Surrogate-model predictions

formula  space group  case  method  remark  result
cubic ZnS  -  interstitial Be next to interstitial Co  ML-estimated HSE06  -  association energy for Be_i(0) + Co_i(+1) → Be_i–Co_i(+1) 0.6 eV
fluorite CaF2  -  Ga substituting for Ca beside substitutional Cl on the F sublattice  ML-HSE06  -  complex binding energy, Cl_F(0) + Ga_Ca(+1) → Cl_F–Ga_Ca(+1) 1.16 eV
4H-SiC  P6$_{3}$mc  complex formed by Te on the Si site and vanadium on the Si site  ML-predicted hybrid DFT (HSE06)  shallow levels aren't counted  transition level above valence band (+3/+2) 0.17 eV
c-In2O3  -  complex of beryllium at an indium site and an oxygen vacancy  ML-estimated HSE06  -  reaction energy gain for Be_In(0) + v_O(+2) → Be_In–v_O(+2) 1.12 eV
o-HfO2  Pca21  Y in place of one Hf atom next to a Cu interstitial  surrogate HSE06  shallow levels aren't counted  +1/0 ionization level above the VBM 2.48 eV
Ge  -  interstitial Lu with charge +1, diamond-cubic  ML-predicted HSE06  -  migration barrier 1.55 eV
m-ZrO2  -  complex of a N_O substitution and a Te_O substitution  surrogate HSE06  -  binding energy (positive if they attract) (N_O(+1) + Te_O(+2) → N_O–Te_O(+3)) 2.03 eV
Si  Fd-3m  Be interstitial [0], diamond-cubic  ML-predicted r2SCAN  -  rate-limiting migration barrier 0.62 eV
cubic InP  F-43m  Y_In substitutional defect in the first coordination shell of the H_i defect  ML-HSE06  shallow levels aren't counted  transition level below conduction band (+1/-1) 0.04 eV
bulk hexagonal BN  -  nearest-neighbor pair of Y in place of one B atom and substitutional Nb on the B sublattice  ML-predicted HSE06  -  binding energy of the complex formed via Nb_B(-1) + Y_B(0) → Nb_B–Y_B(-1) 1.18 eV
cassiterite (SnO2)  -  single C atom replacing O adjacent to Br occupying one O site  surrogate HSE06  -  pair binding energy (Br_O(+1) + C_O(+4) → Br_O–C_O(+5)) -0.81 eV
monoclinic Ga2O3  -  Ag_Ga substitution next to an extra, interstitial Cu atom  ML-HSE06  shallow levels aren't counted  ε(+1/0) referenced to the valence band edge 1.13 eV
Si2N2O  Cmc21  migration of interstitial Sn, orthorhombic, charge 0  ML-HSE06  -  energy barrier for diffusion (excluding formation) 0.87 eV
ZnSe  F-43m  +1 state of the P interstitial, zinc-blende  ML-estimated HSE06  -  diffusion barrier 0.79 eV
MgO  Fm-3m  B on Mg's site next to Fe on Mg's site  estimated HSE06  -  binding energy (Fermi level at the valence band's top) 0.08 eV
crystalline InGaZnO4, with Ga and Zn ordered in rows  -  Mg on Ga's site next to Si on Ga's site  ML-HSE06  shallow levels aren't counted  energy of the +1/0 transition above the valence band top 0.15 eV
tetragonal strontium titanate  -  vanadium interstitial complexed with Ni incorporated on the Ti sublattice  surrogate HSE06  -  pairing energy for neutral defects (positive = bound) 4.29 eV
litharge-type SnO  -  substitutional Br on the O sublattice next to a vacancy on the Sn site  ML-predicted HSE06  shallow levels aren't counted  0/-1 charge-state transition energy above the VBM 0.23 eV
HfZrO4  Pc  Ta occupying one Hf site directly beside the W-on-Hf substitution, an ordered alloy  ML-HSE06  shallow levels aren't counted  ε(+1/0) referenced to the valence band edge 4.56 eV
wurtzite GaN  -  Ca_Ga substitution paired with sodium replacing a gallium atom  surrogate HSE06  -  complex binding energy, Ca_Ga(-1) + Na_Ga(0) → Ca_Ga–Na_Ga(-1) 0.42 eV
α-quartz SiO2  -  C_O-Be_i complex  ML-estimated HSE06  -  fixed-charge binding energy for C_O(-1) + Be_i(0) → C_O–Be_i(-1) 2.58 eV
hafnon, HfSiO4  -  nearest-neighbor pair of an extra, interstitial Fe atom and Be on the Si site  estimated HSE06  -  complex binding energy for total charge 0 3.12 eV
alpha-Al2O3  R-3c  substitutional Zr on the Al sublattice beside In in place of one Al atom  ML-HSE06  -  binding energy (positive if they attract) (In_Al(-2) + Zr_Al(-1) → In_Al–Zr_Al(-3)) 0.83 eV
wurtzite ZnO  P63mc  substitutional Ti on the Zn site next to the Mg-on-Zn substitution  ML-estimated HSE06  -  neutral-state association energy -0.01 eV